Predictions of a model fitted to DFT for materials that may not exist.

Q: What does ML-r²SCAN give for the (0 2 1) surface plane of orthorhombic Sc3GaO6 [Pnma]?
A: The ionization potential (IP) is 6.58 eV.

Q: What does ML-r2SCAN with HSE06 band edges give for C_{i} in monoclinic ZnCO3 [P21/c] (in the growth that favours it most) (remark: further charges may be stable)?
A: The formation energy for EF in the middle of the band gap is 4.73 eV.

Task: estimate the ML-r2SCAN+rVV10 with HSE06 band edges result for cubic Ta3Al2C(110) on a B1 MgO(100) substrate (remark: this method failed a lab check).
Answer: n-type Schottky barrier 2.44 eV

Task: estimate the ML-r2SCAN with HSE06 band edges result for ScRh3 on Si(001), with segregated Ca (remark: this method failed a lab check).
Answer: n-type Schottky barrier 0.43 eV

Q: What does ML-r²SCAN give for neutral V_{O} in rhombohedral Ba3FeRu4O14 [R-3m] (O-rich)?
A: The defect formation energy is 1.76 eV.

Q: What does ML-r2SCAN+rVV10 give for amorphous phosphorus-selenium-sulfur (6 at.% P, 42 at.% Se and 52 at.% S) (remark: a learned potential made the glass)?
A: The Young's modulus (Y) is 10.6 GPa.

Q: What does ML-r²SCAN give for Au8Sn3 [C2/m]?
A: The electrical resistivity at 300 K is 25.9 μΩ cm.

Q: What does ML-r²SCAN give for orthorhombic YNi4Ir [Cmmm]?
A: The bulk modulus B is 184 GPa.